Learned estimates of DFT results for real and hypothetical materials.

[ML-r2SCAN] KSiAgHgSeS3 (space group R3m): zero-point vibrational energy (ZPVE) = 33.6 meV atom⁻¹
[ML-r2SCAN] Cs2SeO4 (space group Pnma): zero-point vibrational energy (ZPVE) = 54.1 meV atom⁻¹
[ML-r2SCAN+U] Ca2InO6Sb (space group R3): zero-point vibrational energy (ZPVE) = 63.0 meV atom⁻¹
[ML-r2SCAN+rVV10] N2O7Si (space group P21): zero-point vibrational energy (ZPVE) = 114 meV atom⁻¹
[ML-r2SCAN+U] MnO4Ti (space group Pmn21): zero-point vibrational energy (ZPVE) = 78 meV atom⁻¹
[ML-r2SCAN+U] MgO16Pt2V4Zn (space group R-3m): zero-point vibrational energy (ZPVE) = 76 meV atom⁻¹
[ML-r2SCAN] Fe4P12Th (space group Im-3): zero-point vibrational energy (ZPVE) = 58.7 meV atom⁻¹
[ML-r2SCAN] Ce2MgMnO6 (space group P21/c): zero-point vibrational energy (ZPVE) = 57.3 meV atom⁻¹
[ML-r2SCAN+rVV10] MgCr2Nb2S8 (space group P-1): zero-point vibrational energy (ZPVE) = 44.4 meV atom⁻¹
[ML-r2SCAN] NNb3V2 (space group P4132): zero-point vibrational energy (ZPVE) = 46.4 meV atom⁻¹
[ML-r2SCAN+rVV10] BaCuLi3Te3 (space group P2/c): zero-point vibrational energy (ZPVE) = 29.9 meV atom⁻¹
[ML-r2SCAN+U] BiF3ORb (space group Pbam): zero-point vibrational energy (ZPVE) = 38.6 meV atom⁻¹
[ML-r2SCAN] Cu3Mg (space group Imm2): zero-point vibrational energy (ZPVE) = 32.3 meV atom⁻¹
[ML-r2SCAN+U] Mg2N4V (space group I41/amd): zero-point vibrational energy (ZPVE) = 80 meV atom⁻¹
[ML-r2SCAN+rVV10] AsCsGe (space group P63mc): zero-point vibrational energy (ZPVE) = 22.2 meV atom⁻¹
[ML-r2SCAN+U] Fe5Mo5Nb3O30Ta2 (space group P1): zero-point vibrational energy (ZPVE) = 68.8 meV atom⁻¹